Rough figures, taken from calculations and perturbed at random.

The table lists the approximate hybrid DFT (HSE06) partition energy (inside In0.5Ga0.5As less inside InP) for Be in place of Ga or In at the interface of In0.5Ga0.5As on InP(001) (1.43×10¹⁴ per cm²) as -0.4 eV.
System: Te substituting for Ge or Si at the Ge/Si(110) heterointerface (incorporated dose: 1.59x10^14 at/cm2); functional: approximate DFT (r2SCAN); partition energy (inside Ge less inside Si): -0.12 eV.
Within approximate DFT (r2SCAN), the partition energy (inside Ge less inside Si) for S substituting for Ge or Si at the Ge/Si(001) heterointerface (incorporated dose: 1.69x10^14 at/cm2) comes to about 0.04 eV.
For Mg incorporated on Ge or Si sites at the boundary between the Si0.75Ge0.25 layer and the underlying Si(001) (incorporated dose: 1.69x10^14 at/cm2) (remark: the alloy is an ordered stand-in), the approximate DFT (r2SCAN) partition energy (inside Si0.75Ge0.25 less inside Si) is -0.28 eV.
The table lists the approximate hybrid DFT (HSE06) partition energy (inside AlAs less inside GaAs) for substitutional Si on the Al or Ga site at the AlAs/GaAs(001) heterointerface (incorporated dose: 1.56x10^14 at/cm2) as -0.02 eV.
For Sc in place of Al or In at the interface of In0.5Al0.5As on InP(001) (1.43×10¹⁴ per cm²), approximate DFT (r2SCAN) gives the partition energy (inside In0.5Al0.5As less inside InP) as 0.17 eV.
Here the partition energy (inside Ge less inside Si0.25Ge0.75) for N in place of Ge or Si at the interface of Ge on Si0.25Ge0.75(001) (1.59×10¹⁴ per cm²) (remark: another sort of site lies lower; the alloy is an ordered stand-in) is given by approximate hybrid DFT (HSE06) as 0.1 eV.
Question: For Se in place of Ge or Si at the interface of Ge on Si(001) (1.69×10¹⁴ per cm²), what is the partition energy (inside Ge less inside Si) in approximate hybrid DFT (HSE06)? Answer: about 0.2 eV.
For the partition energy (inside Al0.25Ga0.75As less inside GaAs) for Al0.25Ga0.75As on (001) GaAs with P substitution for As at the interface (incorporated dose: 1.56x10^14 at/cm2), the approximate hybrid DFT (HSE06) value is -0.02 eV.
The partition energy (inside Ge less inside Si0.25Ge0.75) obtained with approximate hybrid DFT (HSE06) for N in place of Ge or Si at the interface of Ge on Si0.25Ge0.75(001) (1.59×10¹⁴ per cm²) (remark: another sort of site lies lower; the alloy is an ordered stand-in) is about 0.16 eV.
Question: For C in place of Ge or Si at the interface of Si0.5Ge0.5 on Ge(001) (1.55×10¹⁴ per cm²) (remark: the alloy is an ordered stand-in), what is the partition energy (inside Si0.5Ge0.5 less inside Ge) in approximate DFT (r2SCAN)? Answer: -0.2 eV.
In the case of Na_i at the Ge/Si0.25Ge0.75(001) heterointerface (incorporated dose: 1.59x10^14 at/cm2) (remark: the alloy is an ordered stand-in), the partition energy (inside Ge less inside Si0.25Ge0.75) from approximate hybrid DFT (HSE06) is about 0.1 eV.
Approximate DFT (r2SCAN) predicts the partition energy (inside In0.5Ga0.5P less inside GaAs) for substitutional Bi on the As or P site at the In0.5Ga0.5P/GaAs(001) heterointerface (incorporated dose: 1.56x10^14 at/cm2) to be 0.11 eV.
In this work, the partition energy (inside Si0.5Ge0.5 less inside Si) for N in place of Ge or Si at the interface of Si0.5Ge0.5 on Si(110) (1.19×10¹⁴ per cm²) (remark: another sort of site lies lower; the alloy is an ordered stand-in) at the approximate DFT (r2SCAN) level is about -0.2 eV.
Next is In0.5Al0.5As on (001) In0.5Ga0.5As with N substitution for As at the interface (incorporated dose: 1.44x10^14 at/cm2), where approximate hybrid DFT (HSE06) puts the partition energy (inside In0.5Al0.5As less inside In0.5Ga0.5As) at about -0.6 eV.
In the case of Al_Ge or Al_Si at the Ge/Si0.25Ge0.75(001) heterointerface (incorporated dose: 1.59x10^14 at/cm2) (remark: the alloy is an ordered stand-in), the partition energy (inside Ge less inside Si0.25Ge0.75) from approximate hybrid DFT (HSE06) is about -0.2 eV.
The approximate DFT (r2SCAN) number for the partition energy (inside In0.5Al0.5As less inside InP) of F as an interstitial at the interface of In0.5Al0.5As on InP(001) (1.43×10¹⁴ per cm²) is -0.65 eV.
We consider N incorporated on Ge or Si sites at the boundary between the Si0.5Ge0.5 layer and the underlying Si(110) (incorporated dose: 1.19x10^14 at/cm2) (remark: another sort of site lies lower; the alloy is an ordered stand-in), for which the approximate hybrid DFT (HSE06) partition energy (inside Si0.5Ge0.5 less inside Si) is about -0.18 eV.
